Every entry in this file is a machine-learned estimate of what the listed functional would return, not a calculated or measured result. Some random noise has been added.

For a substitutional B atom at the interface of Y3Ge5 (AlB2 type with ordered vacancies) on Si(111) (remark: an idealized interface), the best-site segregation energy (interface minus semiconductor interior) at the surrogate r2SCAN level of theory is -0.6 eV.
Estimated defect-defect binding energy for interstitial Hf taken up by the V_Ga defect in zinc-blende GaAs (remark: all defects neutral) (surrogate HSE06): 4.4 eV.
Going by surrogate HSE06, the binding energy (cost of moving the two defects far apart, all species neutral) for the first-neighbour pair formed by an interstitial Sc atom and an extra B atom between lattice sites in In0.5Ga0.5As, with In and Ga in alternate (001) planes (the real alloy is mostly random) should be 2.0 eV.
As for Cd(0001) deposited over O at a coverage of 0.27 ML on CoSi(110) (FeSi structure) (remark: not checked against measurements), the interfacial work of separation (both surfaces relaxed, impurity retained by the one that binds it more strongly) with surrogate r2SCAN comes out at about 1.0 J/m².
Evaluating the binding energy (energy released when two neutral defects form a neutral pair) for a defect pair in SiGe, ordered as zinc blende (the real alloy is random) with the Nb-on-Si substitution next to F on the Si sublattice with surrogate HSE06 gives 2.3 eV.
Note on an extra Fe atom between lattice sites at the buried interface of Hf2Ni-covered Si(001) (remark: an idealized interface): bulk-to-interface segregation energy with surrogate r2SCAN is about -2.44 eV.
Within the surrogate r2SCAN approximation, the bulk-to-interface transfer energy (dopant energy at the best interface site minus that in the semiconductor) for P substituting for Ge at the Ge(110) face beneath a layer of Pt (fcc) (remark: an idealized interface) takes the value about -1.5 eV.
Q: What is the surrogate HSE06 pairing energy (isolated neutral defects minus neutral pair, positive if bound) for an interstitial Al atom and Zn occupying one Ge site side by side in germanium? A: about 1.9 eV.
Turning to the Hf interstitial next to Al substituting for Hf in monoclinic HfO2, the surrogate HSE06 binding energy (neutral pair relative to its separate neutral parts, positive if bound) amounts to 6.49 eV.
System: the Na(110)-on-litharge-type SnO(001) interface carrying 0.44 ML of Al (remark: this method failed a lab check: a work of adhesion's change between two substrates); functional: surrogate r2SCAN+rVV10; interfacial work of separation: 0.27 J/m2.
For S at a site normally held by O immediately neighbouring the N-on-O substitution in θ-Al2O3, we find the surrogate HSE06 defect-pair binding energy (all species neutral, positive for attraction) to be about 1.0 eV.
The neutral-pair binding energy (positive when the pair is more stable than its separate neutral parts) that surrogate HSE06 assigns to one Mn atom in place of a host Si atom next to a single Ti atom replacing Si in Si is 1.2 eV.
Q: What is the surrogate HSE06 pair binding energy (neutral charge states, negative if unbound) for a complex of one Co atom in place of a host In atom and the Ag-on-In substitution at nearest-neighbour separation in In2O3 (Ia-3)? A: 0.2 eV.
This section concerns substitutional Be at the TiSi2/Ge(111) interface (remark: an idealized interface), whose interfacial dopant segregation energy in surrogate r2SCAN is -1.24 eV.
As for a layer of Pt3Sn(111) on a substrate of AlF3(01-12) (rhombohedral trifluoride structure) with 2.1e14 S atoms per square centimetre sandwiched between them (remark: this method failed a lab check: a work of adhesion's change between two substrates), the work of separation after relaxation with surrogate r2SCAN+rVV10 comes out at 0.3 J/m2.
The table lists the surrogate HSE06 complex binding energy (sum of the two neutral formation energies minus that of the neutral pair) for Sn occupying one Ga site as a nearest neighbour of Mo on the Ga sublattice in β-Ga2O3 as about 0.2 eV.
